At the ML-r2SCAN+rVV10 level, 1L-Bi2Te3/Au(100) shows an unrelaxed work of adhesion of 0.86 J m-2.